Li3TbZrTa3ClO12 (P21/c), Tb vacancy, in the growth that favours it most by ML-r2SCAN with HSE06 band edges (remark: further charges may be stable) → formation energy (EF = Eg/2) 2.50 eV
Si (Cmcm), substitutional P dopant (P(Si)) by an ML model of the study of a defect (r2SCAN, against HSE06's band edges) (remark: further charges may be stable) → defect formation energy for a midgap Fermi level, minimized over the allowed atomic chemical potentials 0.25 eV
NaCuHgHfO₄ (P1̄), Mo dopant on a Cu site (Mo(Cu)) by an ML model of the study of a defect (r2SCAN, against HSE06's band edges) (remark: further charges may be stable) → defect formation energy for a midgap Fermi level, minimized over the allowed atomic chemical potentials 5.08 eV
Cu₂MgGeOS₃ (P1̄), H dopant on an O site (H(O)), in the growth environment that most promotes this defect by ML-r2SCAN with HSE06 band edges (remark: further charges may be stable) → formation energy (EF = Eg/2) 1.66 eV
RbLaW2O8 (C2/m), B on O's site by an ML model of the study of a defect (r2SCAN, against HSE06's band edges) (remark: further charges may be stable) → defect formation energy for a midgap Fermi level, minimized over the allowed atomic chemical potentials 2.83 eV
Ba₂PuPoO₆ (C2/m), O antisite on the Pu site (O(Pu)), in the growth environment that most promotes this defect by ML-r2SCAN+rVV10 with HSE06 band edges (remark: further charges may be stable) → formation energy (EF = Eg/2) 3.15 eV
CsInMo₂O₈ (P3̄m1), O monovacancy (V(O)), in the growth environment that most promotes this defect by ML-r2SCAN with HSE06 band edges (remark: further charges may be stable) → formation energy (EF = Eg/2) 1.41 eV
HgIn₄P₄Se (R3m), P monovacancy (V(P)), in the growth environment that most promotes this defect by ML-r2SCAN with HSE06 band edges (remark: further charges may be stable) → formation energy (EF = Eg/2) 2.09 eV
CdGaPSe (R3m), Ag dopant on a Cd site (Ag(Cd)), in the growth environment that most promotes this defect by ML-r2SCAN with HSE06 band edges (remark: further charges may be stable) → formation energy (EF = Eg/2) 0.50 eV
GeS2 (P-3m1), interstitial N by an ML model of the study of a defect (r2SCAN+rVV10, against HSE06's band edges) (remark: further charges may be stable) → defect formation energy for a midgap Fermi level, minimized over the allowed atomic chemical potentials 2.60 eV
La₂Zr₂O₇ (C2/m), Mg dopant on a La site (Mg(La)), in the growth environment that most promotes this defect by ML-r2SCAN with HSE06 band edges (remark: further charges may be stable) → formation energy (EF = Eg/2) 1.28 eV
Na₂CeTl₅CdSiS₈ (Cm), N dopant on a S site (N(S)), in the growth environment that most promotes this defect by ML-r2SCAN with HSE06 band edges (remark: further charges may be stable) → formation energy (EF = Eg/2) 2.43 eV
AgAlTeSe (I2₁2₁2₁), P dopant on a Se site (P(Se)) by an ML model of the study of a defect (r2SCAN+rVV10, against HSE06's band edges, with one trapped carrier's self-interaction removed) (remark: further charges may be stable) → defect formation energy for a midgap Fermi level, minimized over the allowed atomic chemical potentials 0.69 eV
K2SiTe3 (Cc), interstitial H by an ML model of the study of a defect (r2SCAN+rVV10, against HSE06's band edges) (remark: further charges may be stable) → defect formation energy for a midgap Fermi level, minimized over the allowed atomic chemical potentials 1.43 eV
Si₂Ge₂Sb₂Se₅S₃ (P3̄m1), Se monovacancy (V(Se)), in the growth environment that most promotes this defect by ML-r2SCAN+rVV10 with HSE06 band edges (remark: further charges may be stable) → formation energy (EF = Eg/2) 1.34 eV
Mg2ZnO3 (P-3m1), Mn on Zn's site, in the growth that favours it most by ML-r2SCAN with HSE06 band edges (remark: further charges may be stable) → formation energy (EF = Eg/2) -0.27 eV